Machine-learning estimates, not calculations

At the ML-HSE06 level, the Y_Ga-Ga_i pair in wurtzite GaN (space group P63mc) shows a binding energy (positive if they attract) (Fermi level at the conduction band's bottom) of 0.54 eV.
According to estimated HSE06, La replacing a Ti atom next to Lu on the Ti site in rutile TiO2 has a binding energy for all-neutral constituents of 0.34 eV.
According to estimated HSE06, germanium at an indium site next to a Ge_In substitution in bixbyite In2O3 has an equilibrium binding energy at the conduction band's bottom of -0.3 eV.
According to ML-estimated r2SCAN, Br substituting O and migrating via a O vacancy in charge state -1 in Al2O3 (space group C2/m) (θ-phase) has a long-range migration barrier of 4.56 eV.
According to ML-predicted HSE06, Li substituting for Si and interstitial K on neighbouring sites in α-quartz SiO2 has a binding energy of the complex formed via Li_Si(0) + K_i(+1) → Li_Si–K_i(+1) of 1.83 eV.
According to ML-estimated HSE06, a nearest-neighbor pair of an extra, interstitial hydrogen atom and interstitial copper in hafnon, HfSiO4 (remark: shallow levels aren't counted) has an energy of the +2/0 transition below the conduction band bottom of 3.14 eV.
At the ML-HSE06 level, the Nb_Si-Ti_Si complex in orthorhombic Si2N2O (remark: shallow levels aren't counted) shows an energy of the -1/-2 transition below the conduction band bottom of 1.4 eV.
According to ML-predicted HSE06, P replacing a S atom beside an O atom occupying a S site in 2H-WS2 has a neutral-state association energy of -0.02 eV.
According to surrogate HSE06, the Zn-on-Zr substitution and Ta substituting for Hf side by side in Hf0.5Zr0.5O2 in hafnia's polar orthorhombic form, with Hf and Zr in alternate (001) planes has a fixed-charge binding energy for Ta_Hf(-3) + Zn_Zr(-2) → Ta_Hf–Zn_Zr(-5) of -0.5 eV.
According to estimated HSE06, Nb_Zn bound to a nearest-neighbour Zn vacancy with charge -1 in ZnSe (space group F-43m) (zinc-blende) has an activation energy for migration of 1.68 eV.
According to ML-HSE06, the Ta_Mo substitutional defect and an interstitial Ni atom side by side in bulk 2H-MoS2 (remark: shallow levels aren't counted) has a CBM-referenced depth of ε(0/-1) of 0.24 eV.
At the ML-HSE06 level, the nearest-neighbour pair of the Ru-on-C substitution and the K_i defect in 4H-SiC shows a E_B (neutral) of 1.54 eV.
At the ML-estimated r2SCAN level, Cd_Si with a neighbouring V_Si in CoSi2 (space group Fm-3m) (fluorite-type) shows a long-range migration barrier of 2.01 eV.
At the ML-estimated HSE06 level, the Hf_La-Sc_La complex in hexagonal La2O3 (remark: shallow levels aren't counted) shows a ε(+1/-1) above the valence band maximum of 4.88 eV.
At the ML-predicted HSE06 level, the Al_B-Sb_B pair in h-BN shows a binding energy (positive if they attract) (Al_B(0) + Sb_B(-1) → Al_B–Sb_B(-1)) of 0.75 eV.
According to ML-HSE06, a Ta_Zn substitution next to the O vacancy in wurtzite ZnO (remark: shallow levels aren't counted) has a transition level above valence band (+5/+3) of 0.46 eV.